Neural-network predictions

ML-r2SCAN meta-GGA gives paired Nb-on-Pt and Pt-on-Nb antisites in Nb15Fe15Pt2 (space group #221) (charge: 0) a formation energy of a pair of neighbouring anti-site defects of 0.38 eV.

ML-r²SCAN+rVV10 predicts that Rb2Cu2SrBr6 (space group #12) has a formation energy per atom of -1.47 eV atom⁻¹.